# Output of a DFT surrogate

Hg0.625Zn0.375S/GaAs0.0625Sb0.9375 on InP(001) / ML-HSE06+SOC (remark: this method failed a lab check) / hole barrier from the first layer into the second: -1.43 eV
Zn0.625Cd0.375Se/ZnSe0.5Te0.5 interface, strained to GaAs (001) / ML-HSE06+SOC (remark: this method failed a lab check) / hole barrier from the first layer into the second: -0.64 eV
GaAs0.0625Sb0.9375/Al0.0625Ga0.9375As interface, strained to Ge (110) / ML-HSE06+SOC (remark: this method failed a lab check) / hole barrier from the first layer into the second: 1.19 eV
In0.1875Al0.125Ga0.6875As/GaSb interface, strained to GaP (001) / ML-HSE06+SOC (remark: this method failed a lab check) / hole barrier from the first layer into the second: -1.17 eV
In0.0625Al0.9375P/Al0.625Ga0.375As0.5P0.5 interface, strained to Ge (110) / ML-HSE06+SOC (remark: this method failed a lab check) / hole barrier from the first layer into the second: -0.39 eV
AlAs0.5625P0.4375/Al0.25Ga0.75As interface, strained to Si0.5Ge0.5 (001) / ML-HSE06+SOC (remark: this method failed a lab check) / hole barrier from the first layer into the second: -0.69 eV
In0.375Al0.625As0.5625Sb0.4375/InP interface, strained to In0.375Ga0.625As (001) / ML-HSE06+SOC (remark: this method failed a lab check) / hole barrier from the first layer into the second: 0.73 eV
CdSe/MgSe interface, strained to Al0.25Ga0.75Sb (001) / ML-HSE06+SOC (remark: this method failed a lab check) / hole barrier from the first layer into the second: 0.69 eV
In0.4375Ga0.5625P/AlAs0.625P0.375 interface, strained to GaAs (110) / ML-HSE06+SOC (remark: this method failed a lab check) / hole barrier from the first layer into the second: 0.21 eV
In0.125Al0.875As0.25Sb0.75/GaAs0.875Sb0.125 interface, strained to GaSb (001) / ML-HSE06+SOC (remark: this method failed a lab check) / hole barrier from the first layer into the second: -0.31 eV
In0.375Al0.625P/In0.4375Ga0.5625As interface, strained to InP (001) / ML-HSE06+SOC (remark: this method failed a lab check) / hole barrier from the first layer into the second: -0.56 eV
Si0.15625Ge0.84375/GaAs0.3125Sb0.6875 interface, strained to ZnSe (001) / ML-HSE06+SOC (remark: this method failed a lab check) / hole barrier from the first layer into the second: -0.33 eV
In0.125Al0.625Ga0.25As0.3125Sb0.6875/MgSe0.25Te0.75 interface, strained to InP (001) / ML-HSE06+SOC (remark: this method failed a lab check) / hole barrier from the first layer into the second: 1.15 eV
Si0.53125Ge0.46875/Ge0.9375Sn0.0625 interface, strained to Si0.25Ge0.75 (110) / ML-HSE06+SOC (remark: this method failed a lab check) / hole barrier from the first layer into the second: -0.61 eV
Zn0.1875Mg0.8125Te/MgTe interface, strained to CdTe (001) / ML-HSE06+SOC (remark: this method failed a lab check) / hole barrier from the first layer into the second: 0.18 eV
In0.5625Al0.4375As0.4375P0.5625/In0.5Al0.5As interface, strained to In0.55Ga0.45As (001) / ML-HSE06+SOC (remark: this method failed a lab check) / hole barrier from the first layer into the second: -0.12 eV
Si0.59375Ge0.40625/Si0.03125Ge0.96875 on GaAs(001) / ML-HSE06+SOC (remark: this method failed a lab check) / hole barrier from the first layer into the second: -0.37 eV
In0.25Al0.75As0.3125P0.6875/Al0.125Ga0.875As interface, strained to GaAs (001) / ML-HSE06+SOC (remark: this method failed a lab check) / hole barrier from the first layer into the second: -0.63 eV
InP/Al0.625Ga0.375As0.5P0.5 interface, strained to GaAs (001) / ML-HSE06+SOC (remark: this method failed a lab check) / hole barrier from the first layer into the second: 0.20 eV
GaAs/Hg0.4375Zn0.5625S interface, strained to Si0.90625Ge0.09375 (001) / ML-HSE06+SOC (remark: this method failed a lab check) / hole barrier from the first layer into the second: 1.08 eV
In0.4375Al0.0625Ga0.5P/Ge on Hg0.0625Mg0.9375S(110) / ML-HSE06+SOC (remark: this method failed a lab check) / hole barrier from the first layer into the second: -1.11 eV
AlAs/In0.1875Al0.8125As0.8125Sb0.1875 interface, strained to InP (110) / ML-HSE06+SOC (remark: this method failed a lab check) / hole barrier from the first layer into the second: -0.25 eV
In0.5625Al0.125Ga0.3125As/GaAs0.5625P0.4375 on In0.375Al0.625As(001) / ML-HSE06+SOC (remark: this method failed a lab check) / hole barrier from the first layer into the second: -0.04 eV
In0.9375Ga0.0625As/In0.75Al0.25As0.5P0.5 interface, strained to GaSb (110) / ML-HSE06+SOC (remark: this method failed a lab check) / hole barrier from the first layer into the second: 0.18 eV
GaAs0.375Sb0.625/Hg0.0625Cd0.9375Se interface, strained to In0.35Ga0.65As (001) / ML-HSE06+SOC (remark: this method failed a lab check) / hole barrier from the first layer into the second: 1.19 eV
Si0.0625Ge0.9375/Zn0.3125Mg0.6875S0.8125Te0.1875 interface, strained to Si0.1875Ge0.8125 (001) / ML-HSE06+SOC (remark: this method failed a lab check) / hole barrier from the first layer into the second: 1.85 eV
In0.8125Ga0.1875As0.0625P0.9375/InAs interface, strained to InAs (001) / ML-HSE06+SOC (remark: this method failed a lab check) / hole barrier from the first layer into the second: -0.14 eV
In0.3125Ga0.6875P/In0.6875Ga0.3125As interface, strained to Zn0.6875Cd0.3125Se (110) / ML-HSE06+SOC (remark: this method failed a lab check) / hole barrier from the first layer into the second: -0.49 eV
GaAs/Ge0.96875Sn0.03125 interface, strained to GaAs (001) / ML-HSE06+SOC (remark: this method failed a lab check) / hole barrier from the first layer into the second: -0.64 eV
Al0.25Ga0.75As0.625Sb0.375/Zn0.75Cd0.25Se on In0.25Ga0.75As(001) / ML-HSE06+SOC (remark: this method failed a lab check) / hole barrier from the first layer into the second: 1.21 eV
In0.3125Al0.3125Ga0.375As/In0.0625Al0.9375As interface, strained to GaAs (001) / ML-HSE06+SOC (remark: this method failed a lab check) / hole barrier from the first layer into the second: 0.45 eV
CdS/In0.0625Al0.9375As0.0625P0.9375 interface, strained to GaAs (001) / ML-HSE06+SOC (remark: this method failed a lab check) / hole barrier from the first layer into the second: -0.65 eV